Predictions of a model fitted to DFT for known or invented materials

Na4TiV3Tc3S16 (I-42m) by ML-r²SCAN+rVV10 shifted to the HSE06 gap → double refraction at long wavelengths 0.45
C7H11N3O (P21/m) by ML-r²SCAN shifted to the HSE06 gap → double refraction at long wavelengths 0.199
K2PaNpN4 (P2/m) by ML-r²SCAN shifted to the HSE06 gap → double refraction at long wavelengths 0.48
KAgZn2As2Se6 (I222) by ML-r²SCAN shifted to the HSE06 gap → double refraction at long wavelengths 0.240
Fr3IBr2 (P-3m1) by ML-r²SCAN shifted to the HSE06 gap + spin-orbit coupling → double refraction at long wavelengths 0.0043
Pa2H4Br4ClF (P-1) by ML-r²SCAN shifted to the HSE06 gap + spin-orbit coupling → double refraction at long wavelengths 0.177
RbTaSeO6 (Ima2) by ML-r²SCAN shifted to the HSE06 gap → double refraction at long wavelengths 0.064
RbAgOsCl6 (C2) by ML-r²SCAN+rVV10 shifted to the HSE06 gap → double refraction at long wavelengths 0.210
KCoFe(VO4)2 (P21/c) by ML-r²SCAN+U shifted to the HSE06 gap → double refraction at long wavelengths 0.062
TlNaIrF6 (C2) by ML-r²SCAN shifted to the HSE06 gap → double refraction at long wavelengths 0.038
PbZrSi2O7 (C2) by ML-r²SCAN shifted to the HSE06 gap + spin-orbit coupling → double refraction at long wavelengths 0.067
CaCoF4 (P-1) by ML-r²SCAN+U shifted to the HSE06 gap → double refraction at long wavelengths 0.0184
Al6In6Mo6O31 (Ccce) by ML-r²SCAN shifted to the HSE06 gap → double refraction at long wavelengths 0.136
Cs2MgB6Te3S9 (P21/c) by ML-r²SCAN+rVV10 shifted to the HSE06 gap → double refraction at long wavelengths 0.256
Na3CoF7 (Cm) by ML-r²SCAN+U shifted to the HSE06 gap → double refraction at long wavelengths 0.046
YAg3Se3 (Pnnm) by ML-r²SCAN shifted to the HSE06 gap → double refraction at long wavelengths 0.117